{"compound": "amorphous Sn42Ga41Si11Zn6 oxide", "method": "ML-r²SCAN+rVV10", "remark": "a learned potential made the glass", "elastic modulus [GPa]": 117}
{"compound": "Bi(0001)/Sc₂Si₂O₇(111) interface", "method": "ML-r²SCAN+rVV10", "remark": "this method failed a lab check", "work of separation [J m-2]": 0.3}
{"compound": "LuFeI₃", "space_group": "Pna2₁", "method": "ML-r²SCAN+U", "elastic shear modulus [GPa]": 8}
{"compound": "amorphous Ta₀.₃₉Hf₀.₃₄Ge₀.₂₇O₂.₁₉₅", "method": "ML-r²SCAN+rVV10", "remark": "a learned potential made the glass", "mass per unit volume [g/cm^3]": 7.1}
{"compound": "interface between amorphous Ge₀.₆Ga₀.₄O₁.₈ and 1L MoSe₂", "method": "ML-r²SCAN with hybrid band edges", "remark": "a learned potential made the glass; this method failed a lab check", "electron injection barrier [eV]": -0.2}
{"compound": "VN", "space_group": "Fm-3m", "method": "ML-r²SCAN", "ρ(300 K) [μΩ·cm]": 35}
{"compound": "Sr₂Co(AsO₄)₂", "space_group": "P-1", "method": "ML-r²SCAN+U and HSE06", "total (electronic + ionic) dielectric constant": 9}
{"compound": "amorphous Ge18Sb6Te48S28", "method": "ML-r²SCAN+rVV10", "remark": "a learned potential made the glass", "elastic modulus [GPa]": 19}